At the ML-r²SCAN+rVV10 level, yttrium aluminum telluride (Y3AlTe6) [#36] shows a hole effective mass m_h* of 0.53 mₑ.